Output of a DFT surrogate for real and hypothetical materials (not first-principles results):

| Compound | Symmetry | Functional | Result |
|---|---|---|---|
| Bi₄PTe₇ | P-3m1 | ML-r2SCAN+rVV10 | ω_p 1.67 eV |
| Mg3LaPd2 | Pmc21 | ML-DFT-r2SCAN | ω_p 3.51 eV |
| Ba5GaSn4Au6 | Pmm2 | ML-r2SCAN+rVV10 | ω_p 2.78 eV |
| Mg21Be3Ge16 | Pmma | ML-DFT-r2SCAN | ω_p 2.78 eV |
| Y₆Ge₅SbPd₈S₃ | P1 | ML-DFT-r2SCAN | ω_p 2.44 eV |
| CaPd₃Ge₂ | Imma | ML-DFT-r2SCAN | ω_p 3.43 eV |
| Pd4AgAl | C2/m | ML-DFT-r2SCAN | ω_p 5.91 eV |
| Y₃Cu₄As₂ | Ia-3d | ML-DFT-r2SCAN | ω_p 2.73 eV |
| Hf₂Zr₂Fe₂RuPt₉ | P4/mmm | ML-DFT-r2SCAN | ω_p 3.32 eV |
| LaSr₃Pt₈ | R3m | ML-DFT-r2SCAN | ω_p 4.00 eV |
| Fe₂CoAuC | P4/mmm | ML-DFT-r2SCAN | ω_p 3.30 eV |
| Al₂Ag₂AuZn₂ | P4₂/mcm | ML-DFT-r2SCAN | ω_p 7.31 eV |
| LaIr₃P | I4mm | ML-r2SCAN, from the Fermi surface | mean intraband plasma frequency 3.51 eV |
| Ag6RuW | Amm2 | ML-DFT-r2SCAN | unscreened plasma frequency ω_p from the r²SCAN functional 4.10 eV |
| LaMg2PtAu | I4mm | ML-DFT-r2SCAN | ω_p 4.84 eV |
| ZrTaBe₄ | F-43m | ML-DFT-r2SCAN | ω_p 3.83 eV |
| Ca₃La₅Ga₇Si₉Pt₄ | R-3m | ML-DFT-r2SCAN | ω_p 2.57 eV |
| Pd₅Si | Cm | ML-DFT-r2SCAN | ω_p 4.54 eV |
| Ca₂Mg₈Ag₃Au₁₁ | R-3 | ML-DFT-r2SCAN | ω_p 4.92 eV |
| MnPdPtAl | F-43m | ML-DFT-r2SCAN | ω_p 6.89 eV |
| Ba₄In₅ | Cm | ML-DFT-r2SCAN | ω_p 1.78 eV |
| ordered Mg₀.₅Zn₀.₅Rh₃ | C2/m | ML-DFT-r2SCAN | ω_p 3.46 eV |
| ScCu₄Si₂ | P4₂/mnm | ML-DFT-r2SCAN | ω_p 4.33 eV |
| ZrNi₅Si₂ | Immm | ML-DFT-r2SCAN | ω_p 3.31 eV |
| SrIrIn₄ | Pmma | ML-DFT-r2SCAN | ω_p 3.48 eV |
| BaAg₂BiSb | P4/nmm | ML-r2SCAN+rVV10 | ω_p 4.16 eV |
| RuPtSb₂ | Pm | ML-DFT-r2SCAN | ω_p 4.15 eV |
| Ni2TiAl | Fm-3m | ML-DFT-r2SCAN | ω_p 4.37 eV |
| Nb₂Co₅GaB₂ | P4/mbm | ML-DFT-r2SCAN | ω_p 2.74 eV |
| Mg₂Ni₉P | P4/mmm | ML-DFT-r2SCAN | ω_p 3.13 eV |
| Ti₂W₃Pt | P4/mmm | ML-r2SCAN, from the Fermi surface | mean intraband plasma frequency 4.32 eV |
| MnCoGa₂ | Amm2 | ML-DFT-r2SCAN | ω_p 3.59 eV |